Estimated by a model fitted to DFT

rhombohedral Sb (0001)/orthorhombic SrBi2Ta2O9 (100) junction | ML-predicted r2SCAN+rVV10 (remark: this method failed a lab check: work of separation) | work of separation: 0.36 J/m^2
cubic NbRh3 (100)/TiSi2 (001) [Cmcm] junction | ML-predicted r2SCAN+rVV10 | work of separation: 4.54 J/m^2
Y2Si2O7 (110) (thortveitite type) with a K (110) overlayer | ML-predicted r2SCAN+rVV10 (remark: this method failed a lab check: a work of adhesion's change between two substrates) | work of separation: 0.53 J/m^2
cubic Co (100)/cubic GaP (110) junction | ML-predicted r2SCAN+rVV10 (remark: this method failed a lab check: work of separation) | work of separation: 2.78 J/m^2
cubic PbTe (110)/trigonal BeF2 (10-11) junction | ML-predicted r2SCAN+rVV10 | work of separation: 0.58 J/m^2
tetragonal CuGaS2 (110)/cubic Ca2Nb2O7 (110) junction | ML-predicted r2SCAN+rVV10 | work of separation: 0.7 J/m^2
cubic V3Ge (100)/orthorhombic V2C (111) junction | ML-predicted r2SCAN+rVV10 | work of separation: 4.69 J/m^2
monoclinic ZnSiO3 (100)/rhombohedral LaAlO3 (0001) junction | ML-predicted r2SCAN+rVV10 | work of separation: 1.7 J/m^2